cubic La2O3 (110) grown on SrBiO3 (010) by ML-r²SCAN+rVV10 with HSE06 band edges -> valence band step from SrBiO3 to La2O3 -1.36 eV
GeSe (Pnma), V_Ge migration, ion charge: 2, path: the easiest by ML-HSE06 on a learned potential's paths -> activation barrier for hopping 0.89 eV
BeHgSn2P4 (I-4) by ML-DD-r²SCANH with spin-orbit coupling -> predicted energy band gap 1.31 eV
Ta4SnB (211) surface (P4/mcc) by ML-r2SCAN -> electron work function 4.28 eV
Sm2Mo3O12 (C2/c), neutral oxygen vacancy (V_O), O-rich chemical potentials by ML-r²SCAN+U -> formation energy 4.32 eV
In0.5Al0.125Ga0.375Sb/InAs1−xSbx (x = 0.125) heterostructure, pseudomorphic on MgTe(110) by ML-HSE06 + SOC (remark: this method failed a lab check) -> conduction band step from In0.5Al0.125Ga0.375Sb to InAs0.875Sb0.125 -0.93 eV
Mn6Al8Sn3Ge4 (Imm2), (001) surface by ML-r²SCAN+rVV10 -> surface energy σ 1.12 J/m²
BaSnF6 (10-10) grown on Ga2AsP (100) [zincblende (110)] by ML-r²SCAN+rVV10 with HSE06 band edges -> valence band step from Ga2AsP to BaSnF6 -6.29 eV